Surrogate-model predictions

I4/mmm WSi2(001) on P-3m1 HfS2(0001); ML-r2SCAN+rVV10 (remark: this method failed a lab check: work of separation); separation work: 0.8 J/m²
Fm-3m Al(110) on Pmn21 Cu2MgSiS4(010); ML-r2SCAN+rVV10 (remark: this method failed a lab check: work of separation); separation work: 0.8 J/m²
P63/mmc CuS(0001) on I4/m Nb5Se4(110); ML-r2SCAN+rVV10; separation work: 1.4 J/m²
CaPtO₃ (010) [Cmcm] deposited on CsAgO (110) [I4/m]; ML-r2SCAN+rVV10; separation work: 1.3 J/m²